# ML estimates for possibly hypothetical materials (not simulated directly)

| crystal | theory | electron barrier [eV] |
|---|---|---|
| V(110)/HfSiO$_4$(100) interface | ML-r²SCAN+rVV10 with HSE06 band edges | 2.39 |
| Re(0001)/LiNbO$_3$(11$\bar{2}$0) interface | ML-r²SCAN+rVV10 with HSE06 band edges | 1.09 |
| Al(001)/Li$_2$SiO$_3$(100) interface | ML-r²SCAN+rVV10 with HSE06 band edges | 2.75 |
| Sb(0001) on BaF2(111) (fluorite structure) | ML-r²SCAN+rVV10 with HSE06 band edges | 4.17 |
| Pt$_3$Sn(111)/Ta$_3$N$_5$(011) interface | ML-r²SCAN+rVV10 with HSE06 band edges | 0.43 |
| Sr(111)/Sr-terminated SrHfO$_3$(010) interface | ML-r²SCAN+rVV10 with HSE06 band edges | 1.15 |
| Rh(001)/LaInO$_3$(001) interface | ML-r²SCAN+rVV10 with HSE06 band edges | 1.77 |
| TiN(001) on Ca-ended CaZrO3(010) (orthorhombic perovskite structure) | ML-r²SCAN+rVV10 with HSE06 band edges | 0.92 |